Machine-learning estimates, not calculations

HfSi(001) [Pnma]/Mo2B(101) [I4/mcm] by ML-predicted r2SCAN+rVV10 → work of separation 3.76 J/m²